Every entry in this file is a machine-learned estimate of what the listed functional would return, not a calculated or measured result. Some random noise has been added.

Entry for Re(0001) on wurtzite-structured AlN(11-20) with 1/3 ML of F where the two meet (remark: this method failed its lab check): ML-predicted r2SCAN+rVV10 relaxed interfacial work of separation = 2.39 J m-2.
The short answer is that the ML-predicted DFT-r2SCAN relaxed interfacial work of separation for Ru(0001)/Ti-terminated tetragonal perovskite-structured PbTiO3(100) with F at an areal density of 8.4 nm^-2 between film and substrate (remark: not checked against measurements) is 0.7 J m-2.
The ML-predicted r2SCAN+rVV10 data give the relaxed work of separation (impurity left on the energetically preferred surface) for Pb(001) in contact with C40-structured TaSi2(10-11) across an interface containing B impurities at 1.3e15 cm⁻² (remark: this method has passed no lab check, and failed one on pairs that react) as 1.0 J m-2.
[ML-predicted DFT-r2SCAN] The best-site segregation energy for B occupying one Si site at the junction of Sr and Si(111) (remark: an idealized interface) is about -0.6 eV.
Estimated binding energy (positive if they attract) (between neutral defects) for a $\mathrm{Zn_{i}}$-$\mathrm{Cu_{Ge}}$ pair in α-Ge (ML-predicted DFT-HSE06): 2.3 eV.
Going by ML-predicted DFT-HSE06, the binding energy (positive if they attract) (between neutral defects) for the Zn_Si–C_i complex in diamond cubic silicon (Fd-3m) should be 1.8 eV.
Question: For the Ca(111)/aluminium diboride-structured ScB2(10-11) interface after the addition of 3/4 ML of B (remark: not checked against measurements), what is the relaxed work of separation (impurity left on the energetically preferred surface) in ML-predicted DFT-r2SCAN? Answer: about 2.0 J m-2.
The short answer is that the ML-predicted DFT-HSE06 E_bind (> 0 is attractive) for neutral defects for a fluorine dopant on a carbon site complexed with an antimony dopant on a silicon site in zinc-blende SiC is 2.0 eV.
In ML-predicted DFT-HSE06, the total binding energy (energy released on assembling the neutral cluster from isolated neutral defects) associated with the Zn2SeV complex in Si is about 6.1 eV.
In this work, the segregation energy (energy change on moving the dopant from inside the semiconductor to its most stable interface site) for a single Mg atom replacing Si in the interfacial region of Y0.9Hf0.1O1.55/SiGe3(001) (remark: an idealized interface; a learned potential made the glass) at the ML-predicted DFT-r2SCAN level is -1.6 eV.
Evaluating the film-substrate work of separation (including relaxation, with the impurity remaining on the surface where it is more stable) for a film of Al(111) on rutile-structured MgF2(110) with O at a coverage of 3/4 ML at the interface (remark: this method failed a lab check: a work of adhesion's change between two substrates) with ML-predicted r2SCAN+rVV10 gives 0.9 J m-2.
ML-predicted r2SCAN+rVV10 relaxed work of adhesion for TiSi2(111) (C54 type) covered first with 5.9 atoms/nm² of Cr and then with Al3Sc(111) (remark: this method has passed no lab check, and failed one on pairs that react): about 2.79 J m-2.
For the binding energy (positive if they attract) (between neutral defects) of Mg on Zr's site next to interstitial O in monoclinic ZrO2 (P21/c), ML-predicted DFT-HSE06 yields 0.7 eV.
The relaxed work of separation obtained with ML-predicted DFT-r2SCAN for the Pd(111)/wurtzite-structured ZnO(10-10) boundary decorated with 1.4e15 Mn atoms per square centimetre (remark: not checked against measurements) is 2.3 J m-2.
The ML-predicted DFT-r2SCAN prediction for the segregation energy per dopant atom of interstitial B at the Pt2Si (ThH2 type)/Si(110) interface (remark: an idealized interface) is -2.42 eV.
Here the pairing energy (positive means attraction) for neutral pair from neutral constituents for the Sc$_{Si}$–Ta$_{i}$ center in 4H-SiC (P6$_3$mc, hexagonal) is given by ML-predicted DFT-HSE06 as about 3.2 eV.
